## Sr3In12Si15Pd in I-42m
ML-DFT-r2SCAN results
Drude plasma energy ħΩ_p: 1.32 eV

## Hf3U2W4O24 in P21
ML-DFT-HSE06 results
estimated energy gap: 4.01 eV

## amorphous Zr59La41 oxide
ML-r2SCAN+rVV10 results
remark: a learned potential made the glass
E_form: -3.72 eV atom⁻¹

## C5Al3N in P6_3/mcm, (21-32) surface
ML-DFT-r2SCAN results
WF: 4.16 eV

## Mg2Sn5O12 in P-1, (112) surface
ML-DFT-r2SCAN results
VBM depth below vacuum: 7.16 eV

## SnMnPb2 in Pnma, (010) surface
ML-r2SCAN+rVV10 results
WF: 4.02 eV

## TaNb2 in Fd-3m
ML-r2SCAN+rVV10, from the Fermi surface results
⟨ħω_p⟩: 5.86 eV

## Sr2Y2O5 in Pbam
ML-r2SCAN, quasi-harmonic to first order results
direction-averaged linear expansion coefficient α_L(300 K) computed with the r2SCAN functional: 10.0 ppm/°C